These calculated values have been blurred a little, so none is exact

m-HfO2, substitutional Ca on the Hf sublattice paired with Sr in place of one Hf atom; approximate HSE06 (remark: the host may rearrange around Ca_Hf–Sr_Hf(-1); the host may rearrange around Ca_Hf(0)); energy lowering upon pairing, Ca_Hf(0) + Sr_Hf(-1) → Ca_Hf–Sr_Hf(-1) 0.85 eV